Rough figures, taken from calculations and perturbed at random.

In the case of a complex of a nitrogen dopant on an oxygen site and an yttrium dopant on a hafnium site in monoclinic ordered Hf₀.₅Zr₀.₅O₂ (Pc, chemically ordered alloy), the metastable charge-state transition level (1−/2−) referenced to the VBM from approximate hybrid DFT (HSE06) is 1.7 eV.
The value we adopt for the approximate DFT (r2SCAN) metastable charge-state transition level (1+/0) referenced to the VBM of a complex of a nitrogen dopant on an oxygen site and a nitrogen dopant on an oxygen site in cubic Y₂O₃ is about 2.9 eV.
Approximate hybrid DFT (HSE06) metastable charge-state transition level (0/1−) referenced to the VBM for a complex of a lanthanum dopant on a hafnium site and a nitrogen dopant on an oxygen site in ferroelectric orthorhombic HfO₂: about 2.3 eV.
Note that the approximate DFT (r2SCAN) metastable charge-state transition level (1−/2−) referenced to the VBM for a complex of an arsenic dopant on a silicon site and a boron dopant on a silicon site in α-quartz SiO₂ (P3₂21) (remark: the host may rearrange around As_Si–B_Si(-2)) is about 4.30 eV.
For the metastable charge-state transition level (1+/0) referenced to the VBM for C on O's site next to In on Ga's site in β-Ga2O3 (C2/m), the approximate hybrid DFT (HSE06) value is 2.1 eV.
System: B on Ga's site next to O on As's site in zinc-blende GaAs (F-43m) (remark: B_Ga–O_As(-3) has rearranged away from the named sites); functional: approximate hybrid DFT (HSE06); metastable charge-state transition level (2−/3−) referenced to the VBM: 0.9 eV.
In the approximate hybrid DFT (HSE06) description of a complex of a fluorine dopant on an oxygen site and a phosphorus dopant on a silicon site in hafnon (HfSiO₄), the metastable charge-state transition level (2−/3−) referenced to the VBM is about 6.5 eV.
For a system consisting of a complex of a silicon dopant on an yttrium site and a zirconium dopant on an yttrium site in bixbyite Y₂O₃, the approximate hybrid DFT (HSE06) metastable charge-state transition level (1+/0) referenced to the VBM is about 4.3 eV.
The metastable charge-state transition level (7+/6+) referenced to the VBM that approximate DFT (r2SCAN) assigns to a complex of a carbon dopant on an oxygen site and a silicon dopant on an aluminum site in sapphire (Al₂O₃) (remark: the host may rearrange around C_O–Si_Al(+7); C_O–Si_Al(+7) may not be converged) is about -0.10 eV.
For reference, the approximate DFT (r2SCAN) metastable charge-state transition level (6−/7−) referenced to the VBM for a complex of a gallium dopant on a hafnium site and a tungsten dopant on a hafnium site in monoclinic ordered Hf₀.₅Zr₀.₅O₂ (Pc, chemically ordered alloy) (remark: some electrons of Ga_Hf–W_Hf(-7) may be the host's own; Ga_Hf–W_Hf(-7) may not be converged; the host may rearrange around Ga_Hf–W_Hf(-7); a level of Ga_Hf–W_Hf may be missing) is 4.31 eV.
System: Mg on Zn's site next to a vacancy of Ga in InGaZnO4 (P2/m, an ordered alloy); functional: approximate DFT (r2SCAN); metastable charge-state transition level (2−/3−) referenced to the VBM: about 1.17 eV.
We report the approximate DFT (r2SCAN) metastable charge-state transition level (2−/3−) referenced to the VBM for a vacant titanium site in tetragonal SrTiO₃ (I4/mcm) (remark: sensitive to the host's soft mode; the perfect host can distort, which the reference lacks; v_Ti can rearrange into a lower defect) as 0.70 eV.
Within the approximate DFT (r2SCAN) approximation, the metastable charge-state transition level (3−/4−) referenced to the VBM for a complex of a titanium dopant on a hafnium site and a hydrogen interstitial defect in orthorhombic hafnium oxide (HfO₂) (Pca2₁) takes the value about 4.99 eV.
Based on approximate DFT (r2SCAN), the metastable charge-state transition level (2+/1+) referenced to the VBM for a complex of a carbon dopant on a nitrogen site and an yttrium dopant on an aluminum site in aluminum nitride (AlN) is estimated at -0.10 eV.
